AlSI (space group Pmmn); ML-DFT-HSE06; electronic permittivity: 4.88